Estimates, from a fitted model

ML-estimated a-axis lattice constant [Å]
PdAl<sub>3</sub>Sr (I4mm) | 4.72
Ga<sub>3</sub>Sr<sub>4</sub>NaN<sub>6</sub> (Im-3m) | 7.7
V<sub>2</sub>As<sub>0.78</sub>S<sub>0.22</sub>C (P6<sub>3</sub>/mmc) | 3.17
V<sub>21</sub>Rb<sub>5</sub>S<sub>23</sub> (P6<sub>3</sub>/m) | 9.1
Pt3Ti2Ga3 (P63/mcm) | 6.4
Fe<sub>6</sub>Sn<sub>6</sub>Tm (P6/mmm) | 5.51
In<sub>2</sub>PbP<sub>2</sub> (P6<sub>3</sub>/mmc) | 4.05
Sc0.93Nb0.07Fe2 (P63/mmc) | 5.72